According to ML-r2SCAN with HSE06 band edges, In substituting for Ge in Ca4GeP4 (space group P42/nmc) (optimal growth conditions for forming the defect) (remark: further charges may be stable) has a formation energy with Fermi level in mid gap of 0.83 eV.

At the ML-r2SCAN with HSE06 band edges level, Ag on the Ba site in BaAgP (space group R-3c) (optimal growth conditions for forming the defect) (remark: further charges may be stable) shows a formation energy with Fermi level in mid gap of 1.03 eV.